Formula & Space group & Case & Functional & Remark & Result \\
\hline
In0.1875Al0.8125As/Si0.78125Ge0.21875 on AlSb(001) & - & - & ML-HSE06 + SOC & this method failed a lab check & electron barrier from the first layer into the second -0.81 eV \\
a-In2O3-ZnO-ZrO2-Ga2O3 (35.7 mol% ZrO2, 24.8 mol% In2O3 and 2.5 mol% Ga2O3, balance ZnO) & - & - & ML-r2SCAN+rVV10 & a learned potential made the glass & formation energy -2.34 eV/atom \\
KGdSiO4 & Pnma & - & ML-r2SCAN meta-GGA & - & electronic permittivity by r2SCAN 3.03 \\
takedaite (calcium orthoborate) & - & Sr_B & ML-HSE06 hybrid DFT & further charges may be stable & transition level above valence band (0/-1) 1.66 eV \\
Ag3GeF8(021) slab & C222 & - & ML-r2SCAN meta-GGA & - & work function 6.79 eV \\
solid solution of bismuth in copper at a temperature of 750 K & - & - & ML-r2SCAN meta-GGA & - & free energy of segregation to grain boundaries -1.02 eV \\
aluminum nitride (0001) contacted by RhPb2 & - & - & ML-r2SCAN meta-GGA & - & interface energy 2.06 J/m² \\
a-Te49Sb22Ge15Se14 & - & - & ML-r2SCAN with HSE06's shift & a learned potential made the glass; this method failed a lab check & predicted Tauc gap 0.71 eV \\
Ba3GeO & Cmcm & - & ML-DFT (PBEsol) & - & predicted band gap 0.00 eV \\
Fe56B33Nb11 metallic glass & - & - & ML-r2SCAN meta-GGA & a learned potential made the glass; the modulus is about 15% above a fully relaxed glass's & Young's modulus 204 GPa \\
cadmium selenide/InAlSb (50% In), pseudomorphic on Zn0.5625Cd0.4375Te(110) & - & - & ML-HSE06 + SOC & this method failed a lab check & hole barrier from the first layer into the second -1.29 eV \\
amorphous Ti61Bi39 oxide & - & - & ML-r2SCAN with HSE06's shift & a learned potential made the glass; this method failed a lab check & predicted Tauc gap 3.65 eV \\
PdSbO4 & P21/c & - & ML-HSE06 with spin-orbit coupling where it matters, over all directions & - & electron effective mass 1.10 m_e \\
C19H13BrO & P-1 & (120) surface, from the bulk band edges & ML-r2SCAN+rVV10 & - & ionization potential 5.46 eV \\
LaAl0.75Sc0.25O3/lead titanate, pseudomorphic on SrTiO3(001) & - & - & an ML model of a dielectric-dependent hybrid + SOC & this method failed a lab check & hole barrier from the first layer into the second -1.20 eV \\
yttrium niobium carbide YNbC2 & Pnma & (010) facet & ML-r2SCAN meta-GGA & - & work function 3.44 eV \\